According to ML-HSE06, U3Dy2O12 (space group #60) (remark: 4f levels left out) has a predicted band gap E_g of 3.78 eV.
At the ML-HSE06 level, Gd2BaSe4 (space group #62) shows a predicted band gap E_g of 2.18 eV.
At the ML-HSE06 level, Li3Zn2NbO6 (space group Imm2) shows a predicted band gap E_g of 4.18 eV.
According to ML-HSE06, SnGaY9SbS16 (space group #12) has a predicted band gap E_g of 0.62 eV.
At the ML-G0W0 with spin-orbit coupling level, Al4Be3TeO11 (space group #4) shows a predicted band gap E_g of 6.03 eV.
According to ML-HSE06, Rb2Sn2TeSb (space group P3m1) has a predicted band gap E_g of 0.00 eV.
At the ML-HSE06+D3 level, MnAg2SI2 (space group #36) shows a predicted band gap E_g of 2.77 eV.
According to ML-GW (G0W0 from r2SCAN), Sn2Sr6GeS12 (space group #15) has a predicted band gap E_g of 3.63 eV.
According to ML-HSE06, Cu2K2Ge3As5 (space group #131) has a predicted band gap E_g of 0.00 eV.
At the ML-HSE06 level, KBiO2 (space group R-3m) shows a predicted band gap E_g of 2.60 eV.
According to ML-HSE06, SnZr3N2 (space group #194) has a predicted band gap E_g of 0.00 eV.
At the ML-HSE06 level, KPSeS2 (space group #115) shows a predicted band gap E_g of 2.44 eV.